Predictions of a model fitted to DFT (not first-principles results).

a KCl (110)/rhombohedral LaAlO3 (11-20) stack was studied in ML-r2SCAN+rVV10 with HSE06 band edges, where its valence band offset Ev(KCl) − Ev(LaAlO3) equals -1.00 eV. the AlGaAs (Al fraction 0.25)/InAlAs (In fraction 0.4375) interface, pseudomorphic on In0.3125Ga0.6875P(001) was studied in ML-HSE06+SOC (remark: this method failed a lab check), where its conduction band offset Ec(In0.4375Al0.5625As) − Ec(Al0.25Ga0.75As) equals -0.17 eV. Within ML-r2SCAN+rVV10, the K (110)/Si-terminated W5Si3 (110) interface (remark: this method failed a lab check) is found to have a work of separation W_sep of 1.15 J/m^2. KAgO [I4/mmm] was studied in ML-r2SCAN meta-GGA, where its ε∞ (r2SCAN) equals 3.56.